Te0.51As0.41Sb0.08 glass
functional: ML-r²SCAN+rVV10
remark: a learned potential made the glass
density: 5.46 g/cm³

Al2S3 (space group Ia-3), sulfur vacancy diffusion, ion charge: -2, path: the easiest
functional: ML-HSE06 on a learned potential's paths
migration barrier: 1.37 eV

Ag(100) contact to monolayer PtS2
functional: ML-r²SCAN+rVV10
unrelaxed work of separation: 0.91 J/m²

In(101) on LaScO3(100) (orthorhombic perovskite structure)
functional: ML-r²SCAN+rVV10 with HSE06 band edges
electron barrier: 2.09 eV

Pd (space group I4/mmm), dilute N impurity
functional: ML-r2SCAN
heat of solution from its element: 1.71 eV

Gd2CrN2 (space group I4/mmm), (213) facet
functional: ML-r2SCAN
work function: 2.74 eV

Sn0.69Ga0.18Si0.13 glass
functional: ML-r2SCAN
remark: a learned potential made the glass
static dielectric constant: 24.2

Nd4Ag2S6ClF (space group P21/m), V_Cl, in the growth environment that most promotes this defect
functional: ML-r²SCAN+rVV10 with HSE06 band edges
remark: further charges may be stable
formation energy with Fermi level in mid gap: 1.38 eV

La16AlInPd2Rh2 (space group C2/m)
functional: ML-r2SCAN
plasma frequency: 1.93 eV

Y2Ni3GaSn4 (space group P-4m2), (001) facet
functional: an ML model of the study of adsorption in HSE06+D4 (starting from r²SCAN's structures)
adsorption energy of H2O by HSE06+D4: -0.81 eV

O in Cu at 650 K
functional: ML-r2SCAN
free energy of segregation to grain boundaries: -0.83 eV

Mg2Al2Se5 bilayer
functional: ML-r²SCAN+rVV10
remark: this method failed a lab check
work of separation: 0.239 J/m²